Estimates, from a fitted model

ML-estimated highest phonon frequency [cm⁻¹]:
AgGeN: 790
YRhO3: 641
triclinic AuSCl7 [P-1]: 584
Mg0.94Mn0.06O: 501
SrSn7P10: 339
Rb0.7Li0.3Si: 651
Mg0.5Co2.5O4: 682
InMoO7P: 1237
tetragonal HoPSe4 [I41/amd]: 448
Ag0.98K0.02Cl: 125
Sc8N3Nb: 491
Ca6Si3W2O16: 1058
SnS2Cl2O6: 1162
Sr2In4CoSi2S13: 537
RbAl3S5: 550
Sr2BeRe6Si2O28: 1156
Mo3Ru2: 279
V0.8Ti0.2CrMoO7: 991
hexagonal Ca3La2.75Eu0.25B5O15 [P63mc]: 1316
K2TeO2: 571
ZnGeSi0.12N1.88: 830
NaGd2Zn4ReF16: 580
Nd2Sc4O9: 690
Ba4Ge3O10: 832
Y(AlO2)3: 871
AlGeTe: 402
Li2Mn2.55Zn0.45CoO8: 652
orthorhombic CsFe2Te2.96S0.04 [Cmcm]: 273
Rb4MgP2: 403
Sm2Fe2Se2O3: 498
Rb4O3: 537
H2Mn3FeO8: 1462